Surrogate-model predictions

Zn substituting for Si paired with an extra, interstitial H atom in 4H-SiC (P63mc) was studied in surrogate HSE06, where its binding energy (positive if they attract) (Zn_Si(-2) + H_i(+1) → Zn_Si–H_i(-1)) equals 2.33 eV.

Within estimated HSE06, one N atom in place of a host O atom and one Se atom in place of a host O atom on neighbouring sites in monoclinic HfO2 (P21/c) is found to have a binding energy (positive if they attract) (N_O(+3) + Se_O(+4) → N_O–Se_O(+7)) of 0.36 eV.